{"compound": "Ba₄As₂O(001) [I4/mmm] with an InSbS₃(001) [Pnma] overlayer", "method": "ML-r2SCAN+rVV10 with HSE06 band edges", "ΔE_v (InSbS₃ relative to Ba₄As₂O) [eV]": -1.85}
{"compound": "La₂MnS", "space_group": "#123", "method": "ML-r2SCAN+rVV10", "plasma frequency ω_p [eV]": 2.86}
{"compound": "Cs₂GaH₂F₃", "space_group": "#65", "method": "ML-DFT-r2SCAN", "CBM effective mass [m_e]": 0.90}
{"compound": "Ca2RuH4", "space_group": "Cmcm", "system": "O on H's site, in the growth that favours it most", "method": "ML-r2SCAN with HSE06 band edges", "remark": "further charges may be stable", "formation energy with the Fermi level at midgap [eV]": 1.37}